Q: What does ML-r2SCAN+rVV10 give for HfO2–Al2O3–TiO2–Sc2O3 glass (76.2 mol% HfO2, 7.2 mol% Al2O3, 13.3 mol% TiO2, 3.3 mol% Sc2O3) (remark: a learned potential made the glass)?
A: The mass density ρ_m is 7.96 g/cm^3.